Within ML-r²SCAN + spin-orbit coupling, KH3F4 (R-3c) is found to have a SOC-induced valence-band spin splitting of 0.0 meV. Within ML-r2SCAN, Ba12Pt2Ag5 (C2/m) is found to have an interband part of Im ε(ω) at a photon energy of 0.75 eV of 33.